Machine-learning estimates, not calculations

Within ML-estimated r²SCAN+rVV10, Fd-3m YNi2(110) on P63/mmc Ho(10-11) is found to have a separation work of 3.3 J m⁻².
Within ML-estimated r²SCAN+rVV10, V3Sn(110) (Pm-3n) on top of SiO2(100) (P4_12_12) (remark: this method failed a lab check: work of separation) is found to have a separation work of 3.6 J m⁻².
GdAlO3(100) (Pnma) on top of BN(110) (F-43m) was studied in ML-estimated r²SCAN+rVV10, where its separation work equals 2 J m⁻².
Within ML-estimated r²SCAN+rVV10, PbTiO3(100) (Pm-3m) on top of LiF(100) (Fm-3m) is found to have a separation work of 1.3 J m⁻².
HoMg(100) (Pm-3m) on top of Ba2ZnSb2(011) (Ibam) was studied in ML-estimated r²SCAN+rVV10 (remark: this method failed a lab check: work of separation), where its separation work equals 1.5 J m⁻².
HfZrO4(001) (P-1) [baddeleyite (001)] on top of Zr3GeO8(001) (I-42m) was studied in ML-estimated r²SCAN+rVV10, where its separation work equals 3.3 J m⁻².
WC(11-20) (P-6m2) on top of PbBrF(001) (P4/nmm) was studied in ML-estimated r²SCAN+rVV10 (remark: this method failed a lab check: work of separation), where its separation work equals 0.9 J m⁻².
Pd(111) (Fm-3m) on top of LaAsTe(100) (Pnma) was studied in ML-estimated r²SCAN+rVV10 (remark: this method failed a lab check: work of separation), where its separation work equals 2.2 J m⁻².
I-42d AgAlTe2(110) on I-42m Cu2CdGeTe4(110) was studied in ML-estimated r²SCAN+rVV10, where its separation work equals 0.7 J m⁻².
Within ML-estimated r²SCAN+rVV10, YH2(111) (Fm-3m) on top of ScRh3(111) (Pm-3m) is found to have a separation work of 2.5 J m⁻².
Within ML-estimated r²SCAN+rVV10, Ni(111) (Fm-3m) on top of NiO(100) (Fm-3m) (remark: this method failed a lab check: work of separation) is found to have a separation work of 1.3 J m⁻².
Within ML-estimated r²SCAN+rVV10, Cr5B3(112) (I4/mcm) on top of TiAl(101) (P4/mmm) is found to have a separation work of 4.7 J m⁻².
ZrRu(111) (Pm-3m) on top of Zr5Si3(0001) (P6_3/mcm) was studied in ML-estimated r²SCAN+rVV10, where its separation work equals 5 J m⁻².
P63/mmc WB2(0001) on F-43m AlP(111)B was studied in ML-estimated r²SCAN+rVV10 (remark: this method failed a lab check: work of separation), where its separation work equals 3.7 J m⁻².
MgPd(100) (Pm-3m) on top of Mg(10-11) (P6_3/mmc) was studied in ML-estimated r²SCAN+rVV10, where its separation work equals 3.3 J m⁻².
Within ML-estimated r²SCAN+rVV10, Pm-3m VIr3(100) on Cmcm ScSi(111) is found to have a separation work of 4.7 J m⁻².